Machine-learning estimates, not calculations

ML-r2SCAN+rVV10 predicts that P63/mmc Zr2InN(0001) on F-43m GaSb(110) (remark: this method failed a lab check: work of separation) has an interfacial work of separation of 2.64 J/m2.

ML-r2SCAN+rVV10 gives SmRh (110) on a ZnP2 (001) substrate (remark: this method failed a lab check: work of separation) an interfacial work of separation of 1.89 J/m2.

ML-r2SCAN+rVV10 gives the RuAl (110)–TaN-terminated Ta2N (11−21) interface (remark: this method has passed no lab check, and failed one on pairs that react) an interfacial work of separation of 4.36 J/m2.

ML-r2SCAN+rVV10 predicts that Ca (110) on a SnO (001) substrate (remark: this method failed a lab check: work of separation) has an interfacial work of separation of 0.68 J/m2.

ML-r2SCAN+rVV10 gives NiO (100) on a RbAu (110) substrate an interfacial work of separation of 0.63 J/m2.

ML-r2SCAN+rVV10 gives YbIn (110) on a ferroelectric orthorhombic ZrO2 (110) substrate (remark: this method failed a lab check: work of separation) an interfacial work of separation of 2.48 J/m2.

ML-r2SCAN+rVV10 gives Pnma SrRuO3(100) on F-43m Li2AgSb(110) (remark: this method failed a lab check: work of separation) an interfacial work of separation of 1.56 J/m2.

ML-r2SCAN+rVV10 gives Mo (110) on a Gd2Sn2O7 (110) substrate (remark: this method failed a lab check: work of separation) an interfacial work of separation of 1.5 J/m2.

ML-r2SCAN+rVV10 gives P-3m1 Ag2F(10-10) on Fm-3m Al(100) an interfacial work of separation of 2.39 J/m2.

ML-r2SCAN+rVV10 gives P6/mmm ThNi2(10-11) on Fm-3m RbCl(110) (remark: this method failed a lab check: work of separation) an interfacial work of separation of 0.48 J/m2.

ML-r2SCAN+rVV10 gives Fd-3m Si(100) on R-3m RbLuS2(10-11) an interfacial work of separation of 0.98 J/m2.

ML-r2SCAN+rVV10 predicts that Cd (10-10) on a RbYS2 (11-20) substrate (remark: this method failed a lab check: work of separation) has an interfacial work of separation of 0.55 J/m2.